Ge$_{2}$SiO$_{6}$ [P$\bar{4}$2$_{1}$m] by ML-r²SCAN → static dielectric constant 11.2
Mg3Cd3Cu16Rh7 [P-62m] by ML-r²SCAN → phonon-limited resistivity at 300 K 14.0 μΩ cm
Sc$_{2}$Ga$_{3}$Ni(0001) surface [P$\bar{3}$m1] by ML-r²SCAN → surface energy 1.33 J/m²
Na$_{2}$GaRhSe$_{4}$ [I$\bar{4}$2m] by ML-HSEsol → predicted band gap 1.51 eV
MgCr2HfS6 [Pbcn], (110) surface by ML-r²SCAN → surface energy 0.76 J/m²
SrCaAg$_{5}$ [I$\bar{4}$m2] by ML-r²SCAN → shear modulus 19.7 GPa
PtCuSb2 [Cmme] by ML-r²SCAN → formation energy -0.20 eV per atom
Sr2Mg2CdHgCl12 [P-31c] by ML-HSE06 → predicted band gap 4.34 eV
Al$_{4}$Si$_{3}$O$_{12}$ [P2$_{1}$2$_{1}$2] by ML-r²SCAN (remark: without LO-TO splitting) → highest zone-center phonon 1140 cm⁻¹
RbCaNbSe4 [Pnma], (001) surface, from the bulk band edges by ML-r²SCAN+rVV10 → ionization energy 5.12 eV
CdGa$_{4}$As$_{4}$Se [R3m], Li$_\text{Cd}$ center by ML-r²SCAN with HSE06 band edges (remark: further charges may be stable) → transition level above valence band (0/-1) 0.04 eV
ZrOs$_{2}$ on an InGaAs$_{2}$(110) substrate by ML-r²SCAN → interface energy 0.62 J/m²